Estimates, from a fitted model

RbTaSi$_3$O$_9$ [P$\bar{6}$c2] (RT): ML-estimated a-axis lattice constant = 6.33 Å